Values estimated by a neural network for real and hypothetical materials (not calculations):

formula & symmetry & theory & result \\
\hline
ordered Cd0.5Zn0.5Se0.5S0.5 & No. 33 & ML-r2SCANh & static dielectric constant κ 8.9 \\
rhombohedral Sr3P2O8 (0001)/hexagonal LaSeF (10-12) junction, coincidence cell 2 & - & ML-r2SCAN+rVV10 with HSE06 band edges & valence-band offset (Sr3P2O8 minus LaSeF) -2.28 eV \\